Crystal  Functional  Valence band step from B to NaI [eV]
Fm-3m NaI(110) on R-3m B(10-11)  ML-r²SCAN+rVV10 with HSE06 band edges  -2.31